Learned estimates of DFT results for materials that may not exist:

| Formula | Space group | Method | Vibrational free energy (200 K) [meV/atom] |
|---|---|---|---|
| tetragonal GaNb3 | P42/n | ML-DFT (r2SCAN) | 10.2 |
| orthorhombic Ca2S4Zr | Cmmm | ML-DFT (r2SCAN) | 21.0 |